A machine-learned model estimated all of the following values to approximate the stated functional; they are not calculations or measurements. Some random noise has been added.

If ML-predicted r2SCAN is used for Mg substituting for Ge where Ni2P meets Ge(111) (remark: an idealized interface), the resulting bulk-to-interface transfer energy (dopant energy at the best interface site minus that in the semiconductor) is about -1.6 eV.
The ML-predicted HSE06 result for the Eb for neutral defects (positive means attraction) of Hf on Si's site next to W on Si's site in zinc-blende SiGe (F-43m, an ordered alloy) is about 0.94 eV.
With the ML-predicted HSE06 functional, the total cluster binding energy for a cluster of two Sb and one Se substituted next to a vacancy in silicon (remark: all defects neutral) works out to 5.8 eV.
As for F at an interstitial site added to a single Se2V defect in silicon-I, the interstitial binding energy (relative to the existing neutral cluster and a distant neutral interstitial, positive if bound) with ML-predicted HSE06 comes out at 2.6 eV.
Our ML-predicted HSE06 estimate of the pairing energy for neutral pair from neutral constituents (positive if bound) for V_Si–Pd_Zr in ZrSiO₄ (I4₁/amd) is 2.3 eV.
The ML-predicted r2SCAN+rVV10 value of the relaxed interfacial work of separation for Mo(110)/Y2Si2O7(110) with 12.6 atoms/nm² of C between film and substrate (remark: this method failed a lab check: a work of adhesion's change between two substrates) is 0.3 J m-2.
ML-predicted r2SCAN predicts the segregation energy (dopant energy at the best interface site minus that inside the semiconductor) for one Ni atom in an interstitial position in the interfacial region of SiO2/SiGe3(001) (remark: an idealized interface; a learned potential made the glass) to be 0.07 eV.
Evaluating the interface segregation energy (lowest-energy interface site minus semiconductor bulk site) for interstitial Cr at the boundary between Si(111) and a film of HfRh (remark: an idealized interface) with ML-predicted r2SCAN gives -2.29 eV.
The table lists the ML-predicted HSE06 binding energy (energy released on pairing) for neutral defects for a vacancy of O next to vanadium on Zn's site in wurtzite ZnO (P63mc) as 0.2 eV.
The short answer is that the ML-predicted r2SCAN bulk-to-interface transfer energy (dopant energy at the best interface site minus that in the semiconductor) for the Bi_Ge substitutional defect in the interfacial region of ZrGe/Ge(110) (remark: an idealized interface) is -1.6 eV.
At the ML-predicted r2SCAN level, the interfacial work of separation for the Sr(001)/Zr-terminated ZrB2(0001) boundary decorated with 11.5 atoms/nm² of B (remark: not checked against measurements) is 2.7 J m-2.
What does ML-predicted r2SCAN give for the minimum segregation energy (interface minus semiconductor interior, at the most favourable site) of an extra F atom between lattice sites where NiGe meets Ge(100) (remark: an idealized interface)? -0.4 eV.
The ML-predicted r2SCAN+rVV10 prediction for the film-substrate work of separation (including relaxation, with the impurity remaining on the surface where it is more stable) of the Rh(111)/α-cristobalite-structured SiO2(101) boundary decorated with an amount of H equivalent to 0.83 ML (remark: this method failed a lab check: a work of adhesion's change between two substrates) is about 0.2 J m-2.
With ML-predicted r2SCAN, the dopant segregation energy for the Cl_i defect at the interface that Si(111) forms with ZrCu5 (remark: an idealized interface) is about -1.8 eV.
For CuAu(101) deposited over Cr at a dose of 1.1e15 cm^-2 on ZnF2(110) (remark: not checked against measurements), the work of separation expected from ML-predicted r2SCAN is 1.5 J m-2.
For the relaxed work of separation of Ru(0001) on Hf-terminated HfB2(0001) with C at 0.89 monolayer coverage trapped beneath the film (remark: not checked against measurements), ML-predicted r2SCAN yields about 3.54 J m-2.
The ML-predicted HSE06 full dissociation energy (cost of separating the cluster into a vacancy and individual dopants, all neutral) for a vacancy decorated with two Se on adjacent substitutional sites in diamond cubic Si is 5.8 eV.
For the interfacial work of separation (both surfaces relaxed, impurity retained by the one that binds it more strongly) for TiN(001) deposited over Cr at a coverage of 0.56 ML on CaF2(110) (remark: not checked against measurements), the ML-predicted r2SCAN value is 1.2 J m-2.
